Learned estimates of DFT results for known or invented materials:

At the ML-r2SCAN+rVV10 level, the V-terminated V<sub>3</sub>Si(001)–Os(0001) interface (remark: this method failed a lab check) shows a work of separation of 5.2 J/m². At the ML-r2SCAN+rVV10 level, Rh(NH<sub>3</sub>)<sub>3</sub>Cl<sub>3</sub> in P2<sub>1</sub>/m, No. 11 shows a hole mass of 7 m_e. At the ML-r²SCAN level, a dilute solid solution of copper in Ir in Fm-3m, No. 225 shows a heat of solution from its element of 0.5 eV. According to ML-r2SCAN+rVV10 with HSE06 band edges, Ca<sub>2</sub>Pt<sub>3</sub>O<sub>8</sub>(0001) (R-3m) grown on InSe(0001) (P6<sub>3</sub>/mmc) has a valence offset (film less substrate) of 0.3 eV. At the ML-r²SCAN level, RuBi in P4/nmm, No. 129 shows a phonon-limited resistivity at 300 K of 45 μΩ cm. According to ML-r2SCAN+U, a neutral O-site vacancy in MnBi<sub>4</sub>O<sub>7</sub> in P1, No. 1 (O-rich) has a formation energy of 2.9 eV. According to ML-HSE06 with spin–orbit coupling, the In<sub>0.5</sub>Ga<sub>0.5</sub>As/GaAs<sub>0.1875</sub>Sb<sub>0.8125</sub> heterojunction, pseudomorphic on GaAs(001) (remark: this method failed a lab check) has a hole barrier from the first layer into the second of -0.8 eV. At the ML-HSE06 on a learned potential's paths level, interstitial O (O<sub>i</sub>) diffusion in BaHf<sub>2</sub>O<sub>4</sub> in Cmcm, No. 63 (ion charge: -2, path: the easiest) shows a migration barrier of 0.8 eV. According to ML-r2SCAN+rVV10, HgIn<sub>4</sub>P<sub>4</sub>S in P31m, No. 157 has a hole mass of 0.6 m_e. At the ML-r2SCAN+rVV10 level, Au(111) on Sc-ended ScB2(0001) (aluminium diboride structure) (remark: this method failed a lab check) shows a work of separation of 3.9 J/m². According to ML-r2SCAN+D4, the (010) surface of C10H11CoNO8 in P2_1 has an ionization energy of 4.9 eV. At the ML-r2SCAN+rVV10 with HSE06 band edges level, Sr(111) on BaF2(111) (fluorite structure) shows an electron barrier of 1.3 eV.